Output of a DFT surrogate for possibly hypothetical materials

- Mg4SnSi [R-3m, #166], Si–Mg antisite pair, charge: 0: ML-r2SCAN energy to exchange two nearby atoms 3.0 eV
- Sr3Mg2 [P4/mbm, #127]: ML-r2SCAN+rVV10 bulk modulus 18 GPa
- Fe3Si4O12 [P-1, #2], Si–Fe antisite pair, charge: 0: ML-r2SCAN+U energy to exchange two nearby atoms 1.7 eV
- Ti2VO3(PO4) [P1, #1]: ML-r2SCAN+U hole mass 15 m_e